Surrogate-model predictions

| crystal | symmetry | system | functional | remark | result |
|---|---|---|---|---|---|
| c-Si | - | nearest-neighbour pair of a single Cu interstitial and interstitial O | ML-estimated HSE06 | - | neutral complex dissociation energy 0.24 eV |
| GaN | - | interstitial Ti atom in charge state +1, wurtzite | ML-estimated HSE06 | - | diffusion barrier 1.89 eV |
| α-Al2O3 | - | W on Al's site next to interstitial N | estimated HSE06 | shallow levels aren't counted | location of ε(+3/+2) above the valence band edge 1.22 eV |
| beta-Si3N4 | P63/m | Li_i interstitial beside interstitial H | estimated HSE06 | - | complex binding energy, H_i(+1) + Li_i(+1) → H_i–Li_i(+2) -0.59 eV |
| hexagonal La2O3 | - | first-neighbour pair formed by C occupying one La site and the V_O defect | ML-predicted HSE06 | shallow levels aren't counted | thermodynamic -5/-6 level above the valence band 5.14 eV |
| low quartz (SiO2) | - | complex of the O_i defect and F at an interstitial site at nearest-neighbour separation | ML-estimated HSE06 | shallow levels aren't counted | transition level below conduction band (-1/-3) 2.48 eV |
| ferroelectric orthorhombic HfO2 | - | nearest-neighbour pair of Lu substituting for Hf and an interstitial F atom | ML-estimated HSE06 | - | binding energy, neutral complex from neutral partners 0.84 eV |
| ZrSiO4 | I41/amd | single Y atom replacing Zr paired with one Mg atom in place of a host Si atom at nearest-neighbour distance | estimated HSE06 | - | pair binding energy (Mg_Si(+1) + Y_Zr(-1) → Mg_Si–Y_Zr(0)) 0.61 eV |
| BN | F-43m | single Ca atom replacing B and the Zn_B substitutional defect side by side | ML-HSE06 | shallow levels aren't counted | ε(+1/0) above the valence band maximum 0.45 eV |
| monoclinic ZrO2 | - | Nb at a site normally held by Zr with the Cl_O substitutional defect as its nearest neighbour | ML-predicted HSE06 | shallow levels aren't counted | depth of the 0/-1 level below the CBM 0.28 eV |
| rutile (TiO2) | - | N occupying one O site as a nearest neighbour of one Mn atom in place of a host Ti atom | ML-HSE06 | - | binding energy (positive if they attract) (Mn_Ti(0) + N_O(+5) → Mn_Ti–N_O(+5)) 0.32 eV |
| rutile GeO2 | - | Si_Ge substitutional defect directly beside a single Fe interstitial | surrogate HSE06 | shallow levels aren't counted | +1/0 charge-state transition energy above the VBM 3.5 eV |
| orthorhombic YF3 | - | 0 state of mobile interstitial Cd | ML-estimated HSE06 | - | long-range migration barrier 0.9 eV |
| ZnSe | F-43m | migration of interstitial W, zinc-blende, charge +3 | ML-predicted r2SCAN | - | hopping barrier for long-range diffusion 1.34 eV |
| wurtzite AlN | - | interstitial Cr with Be occupying one Al site as its nearest neighbour | ML-HSE06 | - | energy lowering upon pairing, Be_Al(-1) + Cr_i(0) → Be_Al–Cr_i(-1) 0.69 eV |
| rhombohedral LaAlO3 | R-3c | nearest-neighbor pair of a N_O substitution and Ga on the La site | estimated HSE06 | - | binding energy (attraction positive) for Ga_La(-2) + N_O(-1) → Ga_La–N_O(-3) 0.07 eV |
| zinc-blende SiGe | - | As_Ge substitution next to a tin atom occupying a germanium site, an ordered alloy | surrogate HSE06 | - | binding energy of the neutral pair 0.02 eV |
| ZnTe | F-43m | N on Te's site next to interstitial Cr | ML-estimated HSE06 | shallow levels aren't counted | +1/0 level below the conduction band minimum 1.63 eV |
| rutile SnO2 | P42/mnm | missing Sn atom beside a Mg atom occupying a Sn site | ML-predicted HSE06 | - | binding energy evaluated at the conduction band's bottom -1.41 eV |
| beta-Ga2O3 | C2/m | W_Ga-Ga_i complex | surrogate HSE06 | - | association energy for W_Ga(0) + Ga_i(+1) + 2 e⁻ → W_Ga–Ga_i(-1) 1.12 eV |
| diamond | - | single Ge atom replacing C immediately neighbouring Te substituting for C | estimated HSE06 | - | energy lowering upon pairing, Ge_C(0) + Te_C(0) → Ge_C–Te_C(0) -1.13 eV |
| HfZrO4 | Pc | substitutional W on the Hf site directly beside Be at a site normally held by Zr, an ordered alloy | ML-HSE06 | - | binding energy (attraction positive) for Be_Zr(-2) + W_Hf(-2) → Be_Zr–W_Hf(-4) -0.21 eV |
| wurtzite ZnO | - | interstitial Cl adjacent to an empty O lattice site | surrogate HSE06 | - | binding energy (positive if they attract) (Fermi level at the valence band's top) -0.63 eV |
| zinc-blende GaAs | - | interstitial Cl next to interstitial H | estimated HSE06 | - | binding energy (positive if they attract) (Fermi level at the conduction band's bottom) 0.24 eV |